{"compound": "Y6CoSe5", "space_group": "C2/m", "method": "ML-r2SCAN", "resistivity × MFP along the best axis [×10⁻¹⁶ Ω m²]": 66}
{"compound": "Na2Pb(OH)6", "space_group": "R-3", "method": "ML-HSE06", "below-gap reflectance": 0.064}